These calculated values have been blurred a little, so none is exact

Q: What does approximate HSE give for a complex of scandium substituting for hafnium and scandium substituting for hafnium in HZO (Pc) (alloy with ordered site occupancy) (remark: the host may rearrange around Sc_Hf–Sc_Hf(+1))?
A: The charge-state transition level (+1/0) referenced to the VBM is 0.98 eV.

Task: estimate the approximate HSE result for a complex of an oxygen vacancy and aluminum substituting for yttrium in cubic yttrium oxide (Ia-3).
Answer: charge-state transition level (+2/+1) referenced to the VBM 3.12 eV

Task: estimate the approximate HSE result for the oxygen–vacancy pair in diamond (carbon).
Answer: charge-state transition level (+1/0) referenced to the VBM 2.12 eV

Task: estimate the approximate HSE result for a complex of lithium substituting for aluminum and carbon substituting for nitrogen in aluminum nitride (remark: C_N–Li_Al(+2) has rearranged away from the named sites; C_N–Li_Al can rearrange into a lower defect).
Answer: charge-state transition level (+2/-1) referenced to the VBM 2.06 eV